Neural-network predictions for real and hypothetical materials (not first-principles results):

formula & symmetry & theory & remark & result \\
\hline
melt-quenched amorphous hafnium zirconium tantalum oxide (Zr/(Hf+Zr+Ta) = 0.28, Ta/(Hf+Zr+Ta) = 0.15) & - & ML-r²SCAN+rVV10 & a learned potential made the glass & formation energy -3.6 eV/atom \\
Ac$_{2}$SiO$_{4}$(CO$_{3}$) & P$\bar{1}$, no. 2 & ML-HSE06 hybrid DFT & - & electronic permittivity 3.2 \\